Learned estimates of DFT results

We ran ML-r2SCAN meta-GGA on a (231)-oriented Pa4Al surface [I4/m] and found that its WF is 3.5 eV.
When a (012)-oriented CsNi2Bi5Te14 surface [P1] is calculated with ML-r2SCAN+rVV10, the WF is 4.6 eV.